Surrogate-model predictions

Within ML-r²SCAN+rVV10, Fm-3m YPo(100) on I4/mmm Y2BiO2(101) is found to have an ideal work of separation (W_sep) of 0.67 J m⁻².
a BaSnO3(100)/BaCu2S2(100) stack was studied in ML-r²SCAN+rVV10, where its ideal work of separation (W_sep) equals 1.47 J m⁻².
Within ML-r²SCAN+rVV10, Cmcm NbB(010) on Fm-3m PrH2(111) is found to have an ideal work of separation (W_sep) of 2.63 J m⁻².
a CuAu3(100)/Cd(10-11) stack was studied in ML-r²SCAN+rVV10, where its ideal work of separation (W_sep) equals 2.42 J m⁻².
a HfSe3(001)/Cu2ZnGeSe4(001) stack was studied in ML-r²SCAN+rVV10, where its ideal work of separation (W_sep) equals 0.35 J m⁻².
Within ML-r²SCAN+rVV10, a Ta4AlC3(0001)/TaIr3(111) stack is found to have an ideal work of separation (W_sep) of 5.69 J m⁻².
I4/mmm TiAl3(112) on Fm-3m Pt(110) was studied in ML-r²SCAN+rVV10, where its ideal work of separation (W_sep) equals 5.04 J m⁻².
Within ML-r²SCAN+rVV10, a Cr3C2(101)/Sr2Sn(101) stack (remark: this method failed a lab check: work of separation) is found to have an ideal work of separation (W_sep) of 2.15 J m⁻².